Estimates, from a fitted model

compound | ML-estimated band gap [eV]
Ag<sub>2</sub>HgO<sub>4</sub>Sn is 1.79
Be<sub>3</sub>CdIn<sub>2</sub>S<sub>8</sub>Tl<sub>2</sub> is 2.62
Dy6Na4O22TeTi6 is 2.73
Zr<sub>0.9</sub>Ti<sub>0.1</sub>S<sub>3</sub> is 1.81
B<sub>2</sub>S<sub>7</sub>Zn<sub>2</sub> is 3.10
Cs2SnBr2.33Cl3.67 is 3.83
Zn<sub>2</sub>NBr<sub>0.04</sub>Cl<sub>0.96</sub> is 3.25
Ag<sub>3</sub>Se<sub>4</sub>Ta (space group P-43m, No. 215) is 2.29